# Estimates from a network trained on simulations for real and hypothetical materials (not calculations)

We ran ML-r2SCAN on amorphous W56Si44 (remark: a learned potential made the glass) and found that its density is 12.99 g/cm³.